Rough figures, taken from calculations and perturbed at random

The Ti<sub>Si</sub>-F<sub>i</sub> associate in 4H-silicon carbide was studied in approximate HSE06 hybrid DFT, where its binding energy of the complex (> 0 is attractive) for neutral pair from neutral constituents equals 0.41 eV. The Ca<sub>Al</sub>-Ti<sub>Al</sub> associate in α-alumina (space group #167) was studied in approximate HSE06 hybrid DFT, where its binding energy of the complex (> 0 is attractive) for Ca<sub>Al</sub><sup>1-</sup> + Ti<sub>Al</sub><sup>1-</sup> ⇌ (Ca<sub>Al</sub>-Ti<sub>Al</sub>)<sup>2-</sup> equals -0.51 eV. Within approximate HSE06 hybrid DFT, the Hf<sub>Zr</sub>-N<sub>O</sub> associate in monoclinic zirconia is found to have a binding energy of the complex (> 0 is attractive) for Hf<sub>Zr</sub><sup>0</sup> + N<sub>O</sub><sup>4+</sup> ⇌ (Hf<sub>Zr</sub>-N<sub>O</sub>)<sup>4+</sup> of -0.2 eV. The Bi<sub>Si</sub>-Bi<sub>Si</sub> associate in Si (silicon) was studied in approximate HSE06 hybrid DFT, where its binding energy of the complex (> 0 is attractive) for Fermi level at the conduction band minimum equals 0.03 eV.